Estimated by a model fitted to DFT

Calculations on P4/mmm TaRu(101) on P63/m Nb3Te4(10-10) with ML-r²SCAN+rVV10 yield a work of separation of 2 J/m².
Calculations on cubic ThN(100) deposited on hexagonal Mg(10-10) with ML-r²SCAN+rVV10 yield a work of separation of 1.3 J/m².
Calculations on α-MoGe2(101) deposited on hexagonal AuSn(10-11) with ML-r²SCAN+rVV10 yield a work of separation of 1.9 J/m².
Calculations on trigonal Ti3O(0001) deposited on cubic LuMg(111) with ML-r²SCAN+rVV10 yield a work of separation of 3.2 J/m².
Calculations on Fd-3m SrPd2(110) on Pm-3m TiRe(100) with ML-r²SCAN+rVV10 yield a work of separation of 3.6 J/m².
With ML-r²SCAN+rVV10, we obtain for α-Mg3Sb2(0001) deposited on cubic GaAs(110) a work of separation of 0.8 J/m².
With ML-r²SCAN+rVV10, we obtain for I4/mmm Pt2Si(101) on Pm-3m MgAu(111) a work of separation of 2.3 J/m².
With ML-r²SCAN+rVV10, we obtain for Fm-3m RbF(100) on Fm-3m MgO(100) a work of separation of 0.4 J/m².
Calculations on cubic V3Sn(100) deposited on cubic BAs(100) with ML-r²SCAN+rVV10 (remark: this method failed a lab check: work of separation) yield a work of separation of 3.1 J/m².
Calculations on cubic YB12(111) deposited on hexagonal BN(0001) with ML-r²SCAN+rVV10 (remark: this method failed a lab check: work of separation) yield a work of separation of 0.3 J/m².
Calculations on Pnma TiSi(001) on C2221 BaNb2O6(001) with ML-r²SCAN+rVV10 (remark: this method failed a lab check: work of separation) yield a work of separation of 1.8 J/m².
Calculations on rhombohedral Al2O3(0001) deposited on rhombohedral NaRhO2(10-14) with ML-r²SCAN+rVV10 yield a work of separation of 1.5 J/m².